ML-r2SCAN meta-GGA predicts that Zr3Pt4Sb4 (space group Pc) (temperature: 300) has a mean lattice thermal conductivity with one isotope of each element at 300 K by the Boltzmann equation in r2SCAN of 5.9 W/(m K).
ML-r2SCAN meta-GGA gives Al₂CuAgS₄ (space group I4̄2m) (at a temperature of 300 K) an isotopically pure lattice thermal conductivity of 3.3 W/(m K).
ML-r2SCAN meta-GGA predicts that ErTlTe₂ (space group R3̄m) has a mean lattice thermal conductivity with one isotope of each element at 300 K by the Boltzmann equation in r2SCAN of 1.13 W/(m K).
ML-r2SCAN meta-GGA gives EuBi2O4Cl (space group P4/mmm) (at 300 K) an isotopically pure lattice thermal conductivity of 7.1 W/(m K).
ML-r2SCAN meta-GGA predicts that MgAg₂SiS₄ (space group Pmn2₁) has a mean lattice thermal conductivity with one isotope of each element at 300 K by the Boltzmann equation in r2SCAN of 1.01 W/(m K).
ML-r2SCAN meta-GGA gives SnRa₂O₄ (space group I4/mmm) (at a temperature of 300 K) an isotopically pure lattice thermal conductivity of 5.7 W/(m K).
ML-r2SCAN meta-GGA gives Ag3NbO4 (space group C2/c) a mean lattice thermal conductivity with one isotope of each element at 300 K by the Boltzmann equation in r2SCAN of 1.25 W/(m K).
ML-r²SCAN+rVV10 predicts that CdYCsSe₃ (space group Cmcm) (at a temperature of 300 K) has an isotopically pure lattice thermal conductivity of 1.36 W/(m K).
ML-r²SCAN+U predicts that WNiCa₂O₆ (space group P2₁/c) (at a temperature of 300 K) has an isotopically pure lattice thermal conductivity of 5.4 W/(m K).
ML-r²SCAN+U+rVV10 gives VTeO₅ (space group P4/n) (at a temperature of 300 K) an isotopically pure lattice thermal conductivity of 10.6 W/(m K).
ML-r²SCAN+rVV10 gives Zn₂Cd₃OS₄ (space group Pca2₁) (at a temperature of 300 K) an isotopically pure lattice thermal conductivity of 5.4 W/(m K).
ML-r²SCAN+rVV10 gives Ag2ZnSiS4 (space group Pc) (temperature: 300) a mean lattice thermal conductivity with one isotope of each element at 300 K by the Boltzmann equation in r2SCAN of 0.62 W/(m K).
ML-r²SCAN+rVV10 gives AgHg2AlS4 (space group I-42m) a mean lattice thermal conductivity with one isotope of each element at 300 K by the Boltzmann equation in r2SCAN of 0.43 W/(m K).
ML-r2SCAN meta-GGA predicts that Nd2CuAlO6 (space group P21/c) has a mean lattice thermal conductivity with one isotope of each element at 300 K by the Boltzmann equation in r2SCAN of 7.0 W/(m K).
ML-r2SCAN meta-GGA gives MgCa₅Sr₄Te₁₀ (space group P1̄) (at a temperature of 300 K) an isotopically pure lattice thermal conductivity of 3.5 W/(m K).
ML-r2SCAN meta-GGA predicts that Zn₂InPN₄ (space group I4̄2m) (at a temperature of 300 K) has an isotopically pure lattice thermal conductivity of 33 W/(m K).
ML-r²SCAN+rVV10 predicts that TaCu₃Te₄ (space group P4̄3m) (at a temperature of 300 K) has an isotopically pure lattice thermal conductivity of 5.3 W/(m K).
ML-r2SCAN meta-GGA gives CuWO4 (space group P-1) (at 300 K) an isotopically pure lattice thermal conductivity of 6.0 W/(m K).
ML-r2SCAN meta-GGA predicts that VLuS₄ (space group I4₁/amd) (temperature: 300) has a mean lattice thermal conductivity with one isotope of each element at 300 K by the Boltzmann equation in r2SCAN of 2.97 W/(m K).
ML-r2SCAN meta-GGA gives IrBa₂SeS₂F₂ (space group Pnma) a mean lattice thermal conductivity with one isotope of each element at 300 K by the Boltzmann equation in r2SCAN of 2.53 W/(m K).
ML-r²SCAN+rVV10 gives KS₂ (space group C2/m) (at a temperature of 300 K) an isotopically pure lattice thermal conductivity of 1.15 W/(m K).
ML-r2SCAN meta-GGA gives Sr2Y2O5 (space group C2/m) (at 300 K) an isotopically pure lattice thermal conductivity of 7.1 W/(m K).
ML-r²SCAN+rVV10 gives Cd₅Te₄Se (space group I4̄m2) (temperature: 300) a mean lattice thermal conductivity with one isotope of each element at 300 K by the Boltzmann equation in r2SCAN of 3.22 W/(m K).
ML-r²SCAN+rVV10 predicts that MnSe (space group P-3m1) (at 300 K) has an isotopically pure lattice thermal conductivity of 2.85 W/(m K).